Learned estimates of DFT results for possibly hypothetical materials (not calculations):

With ML-DFT-r2SCAN, we obtain for La<sub>2</sub>GeIr<sub>3</sub>Si<sub>4</sub> [P-4m2, #115] a shear modulus of 54 GPa.
With ML-DFT-r2SCAN, we obtain for ZnAlCr<sub>4</sub>O<sub>8</sub> [F-43m, #216] a shear modulus of 85 GPa.